Estimates for ideal, clean interfaces

[ML-r2SCAN+rVV10] interface between lithium(110) and calcium stannate (001) (remark: this method failed a lab check: a work of adhesion's change between two substrates): work of separation = 3.05 J/m²
[ML-r2SCAN+rVV10] film of trigonal palladium thiophosphate (0001) on ferroelectric orthorhombic zirconia(100): work of separation = 0.2 J/m²
[ML-r2SCAN+rVV10] film of hexagonal chromium aluminum carbide (0001) on ε-GaSe(0001) (remark: this method failed a lab check: work of separation): work of separation = 1.42 J/m²
[ML-r2SCAN+rVV10] film of WC-type molybdenum phosphide (0001) on cubic V₃Sb(111): work of separation = 4.9 J/m²